This document contains no calculations or measurements, only machine-learned estimates of what each named method would give. Some random noise has been added.

The ML-predicted r2SCAN data give the interfacial segregation energy for substitutional N at an interface site in the Au3Zn/Si(111) stack (remark: an idealized interface) as -1.5 eV.
Going by ML-predicted r2SCAN, the minimum segregation energy (interface minus semiconductor interior, at the most favourable site) for Mn at an interstitial site at the junction of Bi and Si(111) (remark: an idealized interface) should be -0.4 eV.
Density functional theory with ML-predicted r2SCAN puts the energy of segregation (dopant at the optimal interface site minus dopant in the semiconductor) for Al at a site normally held by Ge at the boundary between Ge(110) and a film of ScNi2 (remark: an idealized interface) at about -0.50 eV.
Note on the Ni_i defect at the interface of SiGe(110) with an overlayer of Ni2Si (Co2Si type) (remark: an idealized interface): bulk-to-interface segregation energy with ML-predicted r2SCAN is about -1.5 eV.
If ML-predicted r2SCAN is used for an extra Mn atom between lattice sites where IrSi meets Si(110) (remark: an idealized interface), the resulting energy of segregation (dopant at the optimal interface site minus dopant in the semiconductor) is about -2.8 eV.
The table lists the ML-predicted r2SCAN best-site segregation energy (interface minus semiconductor interior) for an extra Zn atom between lattice sites where Rh2P meets SiGe(110) (remark: an idealized interface) as -2.16 eV.
The interfacial dopant segregation energy for the Cu/Si(110) interface with interstitial Ni (remark: an idealized interface), according to ML-predicted r2SCAN, is -1.2 eV.
Entry for the Mg_Si substitutional defect placed at the Sr-on-Si(111) interface (remark: an idealized interface): ML-predicted r2SCAN interface segregation energy (referenced to the dopant inside the semiconductor, negative if the best interface site attracts it) = -4.3 eV.
For a single Zn interstitial located at the Ge(111)/Os boundary (remark: an idealized interface), the segregation energy (final minus initial energy as the dopant leaves the semiconductor interior for the best interface site) at the ML-predicted r2SCAN level of theory is about -1.91 eV.
At the ML-predicted r2SCAN level, the dopant segregation energy (positive if the dopant prefers the semiconductor interior to every interface site) for the In-on-Ge substitution in the interfacial region of HfGe2 (C49)/Ge(001) (remark: an idealized interface) is about -0.6 eV.
Modelling Al at an interstitial site at the junction of Rh2Ge (Co2Si type) and Si(001) (remark: an idealized interface) with ML-predicted r2SCAN, one finds that the bulk-to-interface segregation energy is about -4.03 eV.
The ML-predicted r2SCAN value of the dopant segregation energy (best interface site relative to the semiconductor interior, negative if the interface is preferred) for a single H interstitial at the plane of contact between Pt5Ga3 and Si(001) (remark: an idealized interface) is about -0.8 eV.
Here the best-site segregation energy (interface minus semiconductor interior) for the Sb-on-Si substitution at the buried interface of amorphous Al2O3-covered Si(001) (remark: an idealized interface; a learned potential made the glass) is given by ML-predicted r2SCAN as -0.54 eV.
